Machine-learning estimates for known or invented materials:

| compound | method | remark | result |
|---|---|---|---|
| melt-quenched amorphous Ge–As–Se (28 at.% Ge, 16 at.% As and 56 at.% Se) | ML-r2SCAN+D3 | a learned potential made the glass | predicted gap without tail states 1.6 eV |
| amorphous Si58La29Ti13 oxynitride with 12% N | ML-r²SCAN | a learned potential made the glass | predicted gap with tail states 2.8 eV |
| melt-quenched amorphous Ga–Sb–S (15 at.% Ga, 20 at.% Sb and 65 at.% S) | ML-HSE | a learned potential made the glass | predicted gap without tail states 2.2 eV |
| melt-quenched amorphous SiSrOx (Si:Sr = 84:16) | ML-HSE | a learned potential made the glass | predicted gap with tail states 5.5 eV |
| melt-quenched amorphous Ga–Ge–As–S (14 at.% Ga, 5 at.% Ge, 31 at.% As and 50 at.% S) | ML-HSE | a learned potential made the glass | predicted gap without tail states 2.3 eV |
| amorphous Al59Si36Sr3Ti2 oxide | ML-HSE | a learned potential made the glass | predicted gap with tail states 5.0 eV |
| melt-quenched amorphous Ga–As–Te–Se (6 at.% Ga, 53 at.% As, 8 at.% Te and 33 at.% Se) | ML-r2SCAN+D3 | a learned potential made the glass | predicted gap without tail states 1.4 eV |
| melt-quenched amorphous Ga–As–S (6 at.% Ga, 16 at.% As and 78 at.% S) | ML-HSE | a learned potential made the glass | predicted gap without tail states 2.6 eV |
| amorphous As92Ti8 oxide | ML-HSE | a learned potential made the glass | predicted gap with tail states 4.3 eV |
| amorphous Sb20Si7Se45Te28 | ML-r2SCAN+D3 | a learned potential made the glass | predicted gap without tail states 1.2 eV |
| amorphous As42La40Al9Ta9 oxide | ML-r²SCAN | a learned potential made the glass | predicted gap with tail states 3.9 eV |
| melt-quenched amorphous Si-Al-O-N (cation ratio Si:Al = 74:26, N/(N+O) = 0.4) | ML-r²SCAN | a learned potential made the glass | predicted gap with tail states 3.7 eV |
| melt-quenched amorphous AlGeYOx (Al:Ge:Y = 85:9:6) | ML-r²SCAN | a learned potential made the glass | predicted gap with tail states 4.0 eV |
| melt-quenched amorphous SiYAlOx (Si:Y:Al = 39:36:25) | ML-r²SCAN | a learned potential made the glass | predicted gap with tail states 4.6 eV |
| melt-quenched amorphous Ta–As–S (4 at.% Ta, 5 at.% As and 91 at.% S) | ML-r2SCAN+D3 | a learned potential made the glass | predicted gap without tail states 2.2 eV |
| melt-quenched amorphous As–Te–Se (62 at.% As, 8 at.% Te and 30 at.% Se) | ML-HSE | a learned potential made the glass | predicted gap without tail states 1.8 eV |
| melt-quenched amorphous SiLaTiOx (Si:La:Ti = 48:27:25) | ML-HSE | a learned potential made the glass | predicted gap with tail states 4.8 eV |
| melt-quenched amorphous Si-Ti-Sr-O-N (cation ratio Si:Ti:Sr = 75:17:8, N/(N+O) = 0.24) | ML-HSE | a learned potential made the glass | predicted gap with tail states 3.3 eV |
| melt-quenched amorphous Ge–Sb–S (49 at.% Ge, 19 at.% Sb and 32 at.% S) | ML-HSE | a learned potential made the glass | predicted gap without tail states 1.5 eV |
| melt-quenched amorphous Ge–Sb (93 at.% Ge and 7 at.% Sb) | ML-HSE | a learned potential made the glass | predicted gap without tail states 1.5 eV |
| melt-quenched amorphous Si-Y-O-N (cation ratio Si:Y = 94:6, N/(N+O) = 0.12) | ML-r²SCAN | a learned potential made the glass | predicted gap with tail states 4.0 eV |
| amorphous Si59Te41 | ML-r2SCAN+D3 | a learned potential made the glass | predicted gap without tail states 1.3 eV |
| amorphous Si65Al35 oxynitride with 16% N | ML-r²SCAN | a learned potential made the glass | predicted gap with tail states 3.9 eV |
| melt-quenched amorphous Ga–Ge–Te (13 at.% Ga, 29 at.% Ge and 58 at.% Te) | ML-HSE | a learned potential made the glass | predicted gap without tail states 1.3 eV |
| melt-quenched amorphous Ge–Si–Se–S (46 at.% Ge, 12 at.% Si, 17 at.% Se and 25 at.% S) | ML-r2SCAN+D3 | a learned potential made the glass | predicted gap without tail states 1.5 eV |
| melt-quenched amorphous Ge–Sb–Se–S (10 at.% Ge, 12 at.% Sb, 61 at.% Se and 17 at.% S) | ML-HSE | a learned potential made the glass | predicted gap without tail states 2.1 eV |
| melt-quenched amorphous SiAlLaMgOx (Si:Al:La:Mg = 43:34:15:8) | ML-r²SCAN | a learned potential made the glass | predicted gap with tail states 4.3 eV |
| melt-quenched amorphous La-Si-Y-Al-O-N (cation ratio La:Si:Y:Al = 40:39:13:8, N/(N+O) = 0.31) | ML-HSE | a learned potential made the glass | predicted gap with tail states 4.1 eV |
| melt-quenched amorphous Si-Sc-Sr-O-N (cation ratio Si:Sc:Sr = 87:8:5, N/(N+O) = 0.11) | ML-HSE | a learned potential made the glass | predicted gap with tail states 4.8 eV |
| melt-quenched amorphous SiTaMgOx (Si:Ta:Mg = 70:24:6) | ML-r²SCAN | a learned potential made the glass | predicted gap with tail states 3.9 eV |
| melt-quenched amorphous SiAlTiOx (Si:Al:Ti = 46:41:13) | ML-r²SCAN | a learned potential made the glass | predicted gap with tail states 3.1 eV |
| melt-quenched amorphous Ge–S (24 at.% Ge and 76 at.% S) | ML-r2SCAN+D3 | a learned potential made the glass | predicted gap without tail states 2.5 eV |